Surrogate-model predictions

Y2BiO2(101) on a RbYS2(11-20) substrate by ML-estimated r²SCAN+rVV10 (remark: this method failed a lab check: work of separation) => work per unit area to separate the interface into two free surfaces 0.94 J m-2
BaNb4O6(100) on a Ba2ZnN2(001) substrate by ML-estimated r²SCAN+rVV10 (remark: this method failed a lab check: work of separation) => work per unit area to separate the interface into two free surfaces 2.75 J m-2
platinum(110) on a trivanadium silicide (110) substrate by ML-estimated r²SCAN+rVV10 => work per unit area to separate the interface into two free surfaces 7.03 J m-2
HoTl(110) on a HgCdTe2(112) [zincblende (110)] substrate by ML-estimated r²SCAN+rVV10 (remark: this method failed a lab check: work of separation) => work per unit area to separate the interface into two free surfaces 1.44 J m-2
Pm-3n V3Sn(100) on Pbca HfO2(001) by ML-estimated r²SCAN+rVV10 (remark: this method failed a lab check: work of separation) => work per unit area to separate the interface into two free surfaces 2.7 J m-2
LaGa2(10-12) on a tantalum carbide (100) substrate by ML-estimated r²SCAN+rVV10 => work per unit area to separate the interface into two free surfaces 1.78 J m-2
palladium monotelluride (10-11) on a RbHoS2(0001) substrate by ML-estimated r²SCAN+rVV10 (remark: this method failed a lab check: work of separation) => work per unit area to separate the interface into two free surfaces 0.4 J m-2
I4/m Nb21S8(100) on P63/mmc TaS2(0001) by ML-estimated r²SCAN+rVV10 => work per unit area to separate the interface into two free surfaces 2.21 J m-2
calcium(001) on a carbon(111) (diamond type) substrate by ML-estimated r²SCAN+rVV10 (remark: this method failed its lab check) => reversible work per unit area to separate the interface into two free surfaces 1.53 J m-2
NiAl(110) on SrHfO3(001) (orthorhombic perovskite structure) by ML-estimated r²SCAN+rVV10 (remark: this method failed a lab check: a work of adhesion's change between two substrates) => reversible work per unit area to separate the interface into two free surfaces 1.45 J m-2
BaMoO3(100) on a scandium monosulfide (100) substrate by ML-estimated r²SCAN+rVV10 => work per unit area to separate the interface into two free surfaces 2.27 J m-2
iron platinum (101) on a lithium fluoride (100) substrate by ML-estimated r²SCAN+rVV10 (remark: this method failed a lab check: work of separation) => work per unit area to separate the interface into two free surfaces 0.45 J m-2
P-43m Cu3TaTe4(100) on Pm-3m KZnF3(110) by ML-estimated r²SCAN+rVV10 => work per unit area to separate the interface into two free surfaces 0.43 J m-2
tantalum nitride (10-10) (P-62m) on a dinickel boride (101) substrate by ML-estimated r²SCAN+rVV10 => work per unit area to separate the interface into two free surfaces 3.81 J m-2
vanadium(110) on a vanadium phosphide (10-10) substrate by ML-estimated r²SCAN+rVV10 => work per unit area to separate the interface into two free surfaces 4.35 J m-2
silver(111) on a FeNi3(100) substrate by ML-estimated r²SCAN+rVV10 => work per unit area to separate the interface into two free surfaces 3.07 J m-2